A neutral Cu vacancy in GaZn$_3$Cu$_3$ (space group Cmmm) (Cu-rich) was studied in ML-DFT (r2SCAN), where its defect formation energy equals 0.31 eV.
the Ti$_2$AlN(10-10)/MgI$_2$(0001) contact was studied in ML-r2SCAN+rVV10 with HSE06 band edges (remark: this method failed a lab check), where its electron barrier equals 0.71 eV.